Neither calculated nor measured, every value below is a machine-learned model's estimate of what the named method would find. Some random noise has been added.

ML-HSE06 | an interstitial chromium atom added to the dopant-decorated vacancy SnV in diamond cubic silicon (Fd-3m) | interstitial trapping energy (energy before capture minus energy after, neutral charge states throughout) | 2.0 eV
Next is an interstitial sodium atom bound to a complex of one vacancy and three S on adjoining lattice sites in Ge, where ML-HSE06 puts the attachment energy (one extra neutral interstitial joining a neutral cluster, positive if bound) at 2.5 eV.
Here the binding energy of the complex for neutral defects (energy released on pairing) for the (C_i + Ba_Ge) complex in zinc blende Si0.5Ge0.5 (ordered alloy structure) is given by ML-HSE06 as 1.8 eV.
As for one copper atom in an interstitial position added to the vacancy-centred InV cluster in diamond-cubic Ge (Fd-3m), the trap binding energy (last interstitial only, all species neutral, positive if trapped) with ML-HSE06 comes out at 2.6 eV.
When a pair made of lithium at a substitutional site and the zinc interstitial (Li_Ge–Zn_i) in diamond-cubic germanium is treated with ML-HSE06, the binding energy of the complex (neutral pair from neutral constituents, energy released on pairing) is about 2.20 eV.
For the Eb (energy released on pairing) for neutral defects for a Nb–B defect pair (Nb_Ge–B_Ge) in diamond-cubic germanium, the ML-HSE06 value is 1.38 eV.
For a complex of an interstitial Au atom and an interstitial Cr atom (Auᵢ–Crᵢ) in diamond-cubic Ge, the binding energy E_b for neutral defects (> 0 is attractive) expected from ML-HSE06 is 0.58 eV.
The ML-HSE06 value of the trapping energy (energy released when the neutral cluster binds one more neutral interstitial) for the hafnium interstitial added to the vacancy-centred ZnV cluster in germanium is about 2.9 eV.
In the ML-HSE06 description of a single silver interstitial attached to a dopant-vacancy complex of composition Te3V in Ge, the neutral-interstitial binding energy is 2.1 eV.
